Surrogate-model predictions

Calculations on O on P's site next to interstitial Cu in zinc-blende InP in F-43m with ML-estimated DFT-HSE06 yield a binding energy Eb for O(P)[+1] + Cu(i)[+1] -> (O(P)-Cu(i))[+2] (positive if bound) of -0.11 eV.
Calculations on a complex of aluminum at the silicon position and the vanadium interstitial in hafnon (HfSiO4) with ML-predicted DFT-HSE06 yield a binding energy Eb for EF at the VBM (positive if bound) of 0.92 eV.
With surrogate DFT-HSE06, we obtain for a complex of potassium at the aluminum position and the chromium interstitial in AlAs a binding energy Eb for EF at the CBM (positive if bound) of 0.45 eV.
Calculations on a complex of chlorine at the fluorine position and the lithium interstitial in CaF2 in Fm-3m, No. 225 with surrogate DFT-HSE06 yield a binding energy Eb for Cl(F)[0] + Li(i)[-1] -> (Cl(F)-Li(i))[-1] (positive if bound) of 0.52 eV.
With estimated DFT-HSE06, we obtain for a complex of the chlorine interstitial and the cobalt interstitial in Ge a binding energy Eb for EF at midgap (positive if bound) of 0.09 eV.
With ML-predicted DFT-HSE06, we obtain for a complex of silver at the silicon position and nitrogen at the oxygen position in α-quartz SiO2 in P3221, No. 154 a binding energy Eb for Ag(Si)[-2] + N(O)[0] -> (Ag(Si)-N(O))[-2] (positive if bound) of 1.49 eV.
Calculations on Be on Zr's site next to interstitial O in monoclinic ZrO2 in P21/c with ML-estimated DFT-HSE06 yield a binding energy Eb for Fermi level at the host's own trapped hole's level (positive if bound) of 0.37 eV.
Calculations on a complex of iron at the germanium position and iodine at the oxygen position in rutile GeO2 in P42/mnm, No. 136 with ML-DFT-HSE06 yield a binding energy Eb for Fe(Ge)[0] + I(O)[+1] -> (Fe(Ge)-I(O))[+1] (positive if bound) of 0.86 eV.
With ML-DFT-HSE06, we obtain for Ag on Ga's site next to Sc on Ga's site in InGaZnO4 in P2/m (an ordered alloy) a binding energy Eb for Ag(Ga)[-1] + Sc(Ga)[0] -> (Ag(Ga)-Sc(Ga))[-1] (positive if bound) of 0.1 eV.
Calculations on a complex of tungsten at the hafnium position and a hafnium vacancy in ZrHfO4 in Pc, No. 7 (chemically ordered alloy) with ML-DFT-HSE06 yield a binding energy Eb for neutral pair from neutral constituents (positive if bound) of 4.08 eV.
Calculations on a complex of chlorine at the nitrogen position and scandium at the boron position in hexagonal BN with ML-DFT-HSE06 yield a binding energy Eb for neutral pair from neutral constituents (positive if bound) of 1.7 eV.
With surrogate DFT-HSE06, we obtain for a complex of aluminum at the zinc position and the manganese interstitial in ZnTe a binding energy Eb for neutral pair from neutral constituents (positive if bound) of 0.67 eV.
Calculations on a complex of manganese at the yttrium position and sodium at the yttrium position in cubic Y2O3 with surrogate DFT-HSE06 yield a binding energy Eb for Mn(Y)[+1] + Na(Y)[-2] -> (Mn(Y)-Na(Y))[-1] (positive if bound) of 0.87 eV.
With ML-predicted DFT-HSE06, we obtain for a complex of molybdenum at the tin position and the fluorine interstitial in rutile SnO2 in P42/mnm, No. 136 a binding energy Eb for Mo(Sn)[+1] + F(i)[-1] -> (Mo(Sn)-F(i))[0] (positive if bound) of 0.72 eV.
With ML-estimated DFT-HSE06, we obtain for a complex of cadmium at the aluminum position and silicon at the aluminum position in rhombohedral perovskite AlLaO3 a binding energy Eb for Cd(Al)[+1] + Si(Al)[+1] -> (Cd(Al)-Si(Al))[+2] (positive if bound) of 0.12 eV.
With surrogate DFT-HSE06, we obtain for Ag on Ga's site next to a vacancy of Ga in wurtzite GaN in P63mc a binding energy Eb for Ag(Ga)[-2] + V(Ga)[-1] -> (Ag(Ga)-V(Ga))[-3] (positive if bound) of -0.33 eV.
With surrogate DFT-HSE06, we obtain for a complex of phosphorus at the aluminum position and zirconium at the aluminum position in AlN a binding energy Eb for EF at the VBM (positive if bound) of -0.9 eV.
Calculations on a complex of selenium at the oxygen position and tantalum at the hafnium position in monoclinic HfO2 with ML-predicted DFT-HSE06 yield a binding energy Eb for Se(O)[0] + Ta(Hf)[0] -> (Se(O)-Ta(Hf))[0] (positive if bound) of 0.4 eV.
Calculations on a complex of selenium at the arsenic position and zirconium at the gallium position in GaAs with surrogate DFT-HSE06 yield a binding energy Eb for Se(As)[+1] + Zr(Ga)[+1] + 2 e⁻ -> (Se(As)-Zr(Ga))[0] (positive if bound) of 0.17 eV.
With surrogate DFT-HSE06, we obtain for a complex of a substitutional germanium atom and the cobalt interstitial in C in Fd-3m, No. 227 a binding energy Eb for Ge(C)[0] + Co(i)[+1] -> (Ge(C)-Co(i))[+1] (positive if bound) of -0.19 eV.
With ML-DFT-HSE06, we obtain for a complex of a tungsten antisite on the selenium site and a tungsten vacancy in 2H-WSe2 in P63/mmc, No. 194 a binding energy Eb for W(Se)[0] + V(W)[0] + h⁺ -> (W(Se)-V(W))[+1] (positive if bound) of 0.84 eV.
Calculations on a complex of manganese at the scandium position and the iron interstitial in cubic Sc2O3 with ML-predicted DFT-HSE06 yield a binding energy Eb for EF at midgap (positive if bound) of 1 eV.
With ML-estimated DFT-HSE06, we obtain for a complex of strontium at the beryllium position and an oxygen vacancy in wurtzite BeO a binding energy Eb for Sr(Be)[0] + V(O)[+2] -> (Sr(Be)-V(O))[+2] (positive if bound) of 3.35 eV.
With ML-predicted DFT-HSE06, we obtain for a complex of lithium at the lanthanum position and the hydrogen interstitial in hexagonal La2O3 a binding energy Eb for Li(La)[0] + H(i)[+1] -> (Li(La)-H(i))[+1] (positive if bound) of 0.83 eV.
With surrogate DFT-HSE06, we obtain for a complex of the cobalt interstitial and the sodium interstitial in Si a binding energy Eb for Co(i)[0] + Na(i)[+1] -> (Co(i)-Na(i))[+1] (positive if bound) of 0.11 eV.
Calculations on interstitial Ga next to interstitial O in β-Ga2O3 in C2/m with ML-DFT-HSE06 yield a binding energy Eb for Ga(i)[+3] + O(i)[0] -> (Ga(i)-O(i))[+3] (positive if bound) of 0.46 eV.
With ML-estimated DFT-HSE06, we obtain for C on O's site next to Si on Ti's site in rutile TiO2 in P42/mnm a binding energy Eb for Fermi level at the host's own trapped hole's level (positive if bound) of 0.86 eV.
With ML-predicted DFT-HSE06, we obtain for a complex of scandium at the magnesium position and the hydrogen interstitial in MgO a binding energy Eb for Sc(Mg)[+1] + H(i)[+1] -> (Sc(Mg)-H(i))[+2] (positive if bound) of -0.45 eV.
Calculations on a complex of carbon at the phosphorus position and calcium at the gallium position in GaP with ML-predicted DFT-HSE06 yield a binding energy Eb for neutral pair from neutral constituents (positive if bound) of 0.26 eV.
With ML-DFT-HSE06, we obtain for a complex of tantalum at the silicon position and a silicon vacancy in sinoite (Si2N2O) a binding energy Eb for neutral pair from neutral constituents (positive if bound) of 4.25 eV.
With estimated DFT-HSE06, we obtain for a complex of iron at the silicon position and the lithium interstitial in β-Si3N4 a binding energy Eb for EF at the CBM (positive if bound) of 0.08 eV.
Calculations on a complex of an indium vacancy and the chromium interstitial in cubic In2O3 with ML-predicted DFT-HSE06 yield a binding energy Eb for neutral pair from neutral constituents (positive if bound) of 5.09 eV.